Predictions of a model fitted to DFT for possibly hypothetical materials (not first-principles results):

orthorhombic NaSb2PO4(110) (space group Pbam, #55) by ML-DFT-r2SCAN => ionisation energy 5.49 eV